Surrogate-model predictions for possibly hypothetical materials (not simulated directly)

## Sr2Nb4Zn3C3 (strontium niobium zinc carbide) (#15)
ML-r2SCAN results
bare plasma frequency ωpl: 2.20 eV

## La2CuScS5 (lanthanum copper scandium sulfide) (#62), neutral V_Sc, Sc-rich limit
ML-r2SCAN results
defect formation energy: 7.19 eV

## Y5PdAu4 intermetallic (#123)
ML-r2SCAN results
bare plasma frequency ωpl: 5.23 eV

## SrLuCuSe3 (strontium lutetium copper selenide) (#63), (111) facet
an ML model of the study of adsorption in HSE06+D4 (starting from r²SCAN+rVV10's structures) results
E_ads(O) from HSE06+D4: 1.21 eV

## BaSrF4 (barium strontium fluoride) (#141)
ML-r²SCAN, quasi-harmonic to first order results
mean linear thermal expansion coefficient at room temperature from r2SCAN: 18.2 ppm/°C

## La6TiTe2 (P-62m)
ML-r²SCAN+rVV10 results
enthalpy of formation: -0.73 eV/atom

## corundum-type Al2O3 (0001) with a K (110) overlayer
ML-r²SCAN+rVV10 results
remark: this method failed a lab check
W_sep: 0.93 J m-2

## bilayer Ti2TeI2
ML-r²SCAN+rVV10 results
remark: this method failed a lab check
work of separation W_sep: 0.253 J m-2

## Rb2HPO4·2H2O (#14)
ML-r2SCAN results
enthalpy of formation: -1.70 eV/atom

## GaYO3 (R3c), (0001) surface
ML-r2SCAN results
E_surf: 1.40 J m-2

## CsNaAl2S2Cl4 (C2/c), (11-1) surface
ML-r2SCAN results
E_surf: 0.14 J m-2

## In0.25Ga0.75As0.625Sb0.375/InAlAs (In fraction 0.25) on a (001) InP substrate
ML-HSE06 with spin–orbit coupling results
remark: this method failed a lab check
valence band offset of In0.25Ga0.75As0.625Sb0.375 with respect to In0.25Al0.75As: 0.72 eV

## Rb2BaGeTe4 (#19)
ML-r²SCAN+rVV10 results
hole effective mass: 0.99 m₀

## Pb2ZrTiO6 (100) (I4mm) [perovskite (110)] on LaInO3 (001) (Pnma), coincidence cell 2
ML-r²SCAN+rVV10 results
remark: this method failed a lab check
W_sep: 2.86 J m-2

## BiScO3/Sr0.5Pb0.5Hf0.5Ti0.5O3 on a (001) Sr0.5Ca0.5Zr0.5Ti0.5O3 substrate
an ML model of a dielectric-dependent hybrid with spin–orbit coupling results
remark: this method failed a lab check
valence band offset of BiScO3 with respect to Sr0.5Pb0.5Hf0.5Ti0.5O3: -0.05 eV

## Pa-3 PdAs2(110) on Cmcm CaPtO3(001)
ML-r²SCAN+rVV10 with HSE06 band edges results
remark: this method failed a lab check
electron Schottky barrier: 1.60 eV